Values estimated by a neural network for known or invented materials (not first-principles results).

Calculations on Cd solute in Ni at 900 K with ML-r2SCAN yield a segregation free energy at grain boundaries (ΔF_seg) of -0.72 eV.

With ML-r2SCAN, we obtain for Tl solute in W at 800 K a segregation free energy at grain boundaries (ΔF_seg) of -1.86 eV.